Estimates from a network trained on simulations for real and hypothetical materials

According to ML-r2SCAN+D3, amorphous tellurium-sulfur (65 at.% Te and 35 at.% S) (remark: a learned potential made the glass) has a predicted energy gap excluding band tails of 0.95 eV.

At the ML-r2SCAN level, a dilute solid solution of zirconium in tin [Fd-3m] shows a dissolution energy from the elemental solute of 1.67 eV.

According to ML-r2SCAN, the (100) surface of La3Si8BiIr28 [Fmm2] has a work function Φ of 4.40 eV.

According to ML-r2SCAN, the (10-14) surface of zinc metatitanate [R-3] (from the bulk band edges) has an ionisation energy of 7.53 eV.

According to ML-r2SCAN+U, Ba<sub>7</sub>La<sub>16</sub>O<sub>40</sub>Pt<sub>4</sub>SnZn<sub>4</sub> [P1] has a shear modulus μ of 45.6 GPa.

At the ML-DD-r2SCANH with spin-orbit coupling level, HfLi<sub>3</sub>NbO<sub>12</sub>Si<sub>3</sub> [Cc] shows a predicted band-gap energy of 6.86 eV.

According to ML-r2SCAN+rVV10, amorphous Si/Hf-doped Al<sub>2</sub>O<sub>3</sub> (15 cation % Si and 3 cation % Hf) (remark: a learned potential made the glass) has a density of 3.30 g/cm3.

At the ML-r2SCAN+rVV10 with HSE06 band edges level, Fm-3m SrF2(110) on R-3c Al2O3(0001) shows a valence band offset of the film with respect to the substrate of -2.15 eV.